Estimates for ideal, clean interfaces

Fm-3m CoSi2(110) on Fm-3m Rb2O(110) by estimated r2SCAN+rVV10 (remark: this method failed a lab check: work of separation) -> work of separation 1.05 J m⁻²
HfRu(110) [Pm-3m]/Xe(110) [Fm-3m] by estimated r2SCAN+rVV10 (remark: this method failed a lab check: work of separation) -> work of separation 0.18 J m⁻²
HgIn(10-14) [R-3m]/Si(110) [Fd-3m] by estimated r2SCAN+rVV10 (remark: this method failed a lab check: work of separation) -> work of separation 1.76 J m⁻²
Cr<sub>2</sub>AlC(0001) [P6<sub>3</sub>/mmc]/NbTe<sub>4</sub>(100) [P4/mcc] by estimated r2SCAN+rVV10 -> work of separation 2.09 J m⁻²
HfMo<sub>2</sub>(100) [Fd-3m]/BiGaO<sub>3</sub>(001) [Pcca] by estimated r2SCAN+rVV10 (remark: this method failed a lab check: work of separation) -> work of separation 3.24 J m⁻²
TiB<sub>2</sub>(0001) [P6/mmm]/TiC(100) [Fm-3m] by estimated r2SCAN+rVV10 -> work of separation 4.76 J m⁻²
I4/mcm Nb5Si3(101) on I4/mmm RbAgO(101) by estimated r2SCAN+rVV10 (remark: this method failed a lab check: work of separation) -> work of separation 2.05 J m⁻²
V<sub>6</sub>C<sub>5</sub>(0001) [P3<sub>1</sub>12]/Ti<sub>3</sub>O(0001) [P-31c] by estimated r2SCAN+rVV10 -> work of separation 6.47 J m⁻²